Task: estimate the ML-r²SCAN result for the Co₃Al/a-SiO₂ interface (remark: a learned potential made the glass).
Answer: unrelaxed W_sep 0.89 J m⁻²

Task: estimate the ML-r²SCAN result for the In₃Ru/a-HfO₂ interface (remark: a learned potential made the glass).
Answer: unrelaxed W_sep 0.48 J m⁻²

Q: What does ML-r²SCAN give for the AuCo/a-HfO₂ interface, with 2 O/nm² at the interface (remark: a learned potential made the glass)?
A: The unrelaxed W_sep is 1.74 J m⁻².

Q: What does ML-r²SCAN give for the largely disordered Sr/a-HfSiO₄ interface, with 7 O/nm² at the interface (remark: a learned potential made the glass)?
A: The unrelaxed W_sep is 2.58 J m⁻².

Q: What does ML-r²SCAN give for the HfW/a-HfSiO₄ interface (remark: a learned potential made the glass)?
A: The unrelaxed W_sep is 2.76 J m⁻².

Task: estimate the ML-r²SCAN result for AlSr on amorphous Al2O3 (remark: a learned potential made the glass).
Answer: unrelaxed W_sep 1.93 J m⁻²

Task: estimate the ML-r²SCAN result for crystalline Hf3TiC4 on amorphous HfO2 with 4.5 O/nm² between them (remark: a learned potential made the glass).
Answer: unrelaxed W_sep 3.67 J m⁻²

Task: estimate the ML-r²SCAN result for the crystalline Hf₃NbSi₄/a-Al₂O₃ interface (remark: a learned potential made the glass).
Answer: unrelaxed W_sep 1.86 J m⁻²

Q: What does ML-r²SCAN give for the ZnTa/a-HfO₂ interface (remark: a learned potential made the glass)?
A: The unrelaxed W_sep is 1.45 J m⁻².

Task: estimate the ML-r²SCAN result for the Ru₃Re/a-HfO₂ interface (remark: a learned potential made the glass).
Answer: unrelaxed W_sep 2.07 J m⁻²

Task: estimate the ML-r²SCAN result for the W₃Ni/a-ZrO₂ interface (remark: a learned potential made the glass).
Answer: unrelaxed W_sep 2.96 J m⁻²

Task: estimate the ML-r²SCAN result for the largely disordered Hf₃Ca/a-Al₂O₃ interface, with 4.5 O/nm² at the interface (remark: a learned potential made the glass).
Answer: unrelaxed W_sep 3.34 J m⁻²

Task: estimate the ML-r²SCAN result for the crystalline Ru₃Ir/a-ZrO₂ interface, with 2 O/nm² at the interface (remark: a learned potential made the glass).
Answer: unrelaxed W_sep 1.79 J m⁻²

Task: estimate the ML-r²SCAN result for the Hf₃Ni/a-HfSiO₄ interface, with 7 O/nm² at the interface (remark: a learned potential made the glass).
Answer: unrelaxed W_sep 2.44 J m⁻²

Q: What does ML-r²SCAN give for the LuZr/a-SiO₂ interface (remark: a learned potential made the glass)?
A: The unrelaxed W_sep is 3.19 J m⁻².

Q: What does ML-r²SCAN give for crystalline Zr3Tl on amorphous HfO2 with 4.5 O/nm² between them (remark: a learned potential made the glass)?
A: The unrelaxed W_sep is 3.56 J m⁻².

Q: What does ML-r²SCAN give for the AlSn/a-HfO₂ interface (remark: a learned potential made the glass)?
A: The unrelaxed W_sep is 1.55 J m⁻².

Task: estimate the ML-r²SCAN result for the crystalline Re₃Ag/a-Al₂O₃ interface (remark: a learned potential made the glass).
Answer: unrelaxed W_sep 1.53 J m⁻²

Task: estimate the ML-r²SCAN result for the NbRe/a-SiO₂ interface (remark: a learned potential made the glass).
Answer: unrelaxed W_sep 2.13 J m⁻²

Q: What does ML-r²SCAN give for crystalline Mo3WN4 on amorphous ZrO2 (remark: a learned potential made the glass)?
A: The unrelaxed W_sep is 2.41 J m⁻².

Q: What does ML-r²SCAN give for the Ni₃Tc/a-ZrO₂ interface (remark: a learned potential made the glass)?
A: The unrelaxed W_sep is 2.00 J m⁻².

Q: What does ML-r²SCAN give for the MgMo/a-Al₂O₃ interface, with 2 O/nm² at the interface (remark: a learned potential made the glass)?
A: The unrelaxed W_sep is 2.25 J m⁻².

Q: What does ML-r²SCAN give for crystalline NbZr on amorphous Al2O3 (remark: a learned potential made the glass)?
A: The unrelaxed W_sep is 3.66 J m⁻².

Task: estimate the ML-r²SCAN result for the Tl₃W/a-HfO₂ interface (remark: a learned potential made the glass).
Answer: unrelaxed W_sep 0.44 J m⁻²